Neural-network predictions for possibly hypothetical materials (not first-principles results)

ML-r2SCAN+rVV10 predicts that MoSi-terminated Mo$_{5}$Si$_{3}$(110) with an Ir(111) overlayer (remark: this method failed a lab check) has a work of separation of 5.2 J/m².
ML-r2SCAN+rVV10 gives Bi(0001) on Ti-ended Ti5Si3(0001) (Mn5Si3 structure) (remark: this method failed a lab check) a work of separation of 1.7 J/m².
ML-r2SCAN+rVV10 gives rutile-type GeO$_{2}$(110) with a RuAl(110) overlayer (remark: this method failed a lab check) a work of separation of 1.6 J/m².
ML-r2SCAN+rVV10 gives Sr-terminated SrHfO$_{3}$(010) with a Rh(111) overlayer (remark: this method failed a lab check) a work of separation of 1.1 J/m².